| formula | space group | method | atomization energy per atom [eV per atom] |
|---|---|---|---|
| Pt4Sn40Nb6Mg5 | C222_1 | ML-DFT-r2SCAN | 3.78 |